Neural-network predictions

Q: What does ML-DFT-r2SCAN give for PrNiGa intermetallic [Pnma]?
A: The fraction of daylight transmitted by a 10-nm-thick film is 23.9 %.

Q: What does ML-r2SCAN+rVV10 give for Br₈FPu₂ [C2/m]?
A: The fraction of daylight transmitted by a 10-nm-thick film is 79.7 %.

Q: What does ML-DFT-r2SCAN give for La4ScS7 [Cm]?
A: The fraction of daylight transmitted by a 10-nm-thick film is 84.8 %.

Q: What does ML-DFT-r2SCAN give for Cd₁₇Tl₂ intermetallic [R3̄m]?
A: The fraction of daylight transmitted by a 10-nm-thick film is 16.1 %.

Q: What does ML-DFT-r2SCAN give for WIr₅Ga₄ intermetallic [P4/mmm]?
A: The fraction of daylight transmitted by a 10-nm-thick film is 24.2 %.

Task: estimate the ML-r2SCAN+rVV10 result for the barium zirconium antimonide BaZrSb [P4/nmm].
Answer: fraction of daylight transmitted by a 10-nm-thick film 42.2 %

Q: What does ML-DFT-r2SCAN give for CrIr₅Pd₂ intermetallic [I4/mmm]?
A: The fraction of daylight transmitted by a 10-nm-thick film is 10.6 %.

Q: What does ML-DFT-r2SCAN give for Nd2Ga3Ge [Fmmm]?
A: The fraction of daylight transmitted by a 10-nm-thick film is 26.9 %.